crystal & symmetry & functional & result \\
\hline
O impurity in Al at T = 450 K & - & ML-r2SCAN & ΔG_seg (bulk → GB) -0.35 eV \\
Ni3DyO8 & P2/m & ML-r2SCAN & formation enthalpy -1.40 eV atom⁻¹ \\